| Crystal | Space group | Functional | Largest longitudinal d [pC/N] |
|---|---|---|---|
| Li4CdSi2S7 | Cc | ML-r2SCAN | 6 |
| CaO₁₂S₃Zr | R3c, No. 161 | ML-r2SCAN | 2 |
| BeCd₉Mg₂Te₁₂ | P31c, No. 159 | ML-r2SCAN+rVV10 and r2SCAN | 3 |
| Na16Sr7Ga2Si8Se7S27 | Cc | ML-r2SCAN | 10 |